# ML estimates for possibly hypothetical materials

Calculations on RaCaMgF6 [P-31c] with ML-DFT (r2SCAN) yield an estimated ∂Eg/∂(ln V) of -3.71 eV.

With ML-DFT (r2SCAN), we obtain for CoCr2OS3 [Imm2] an estimated ∂Eg/∂(ln V) of 1.73 eV.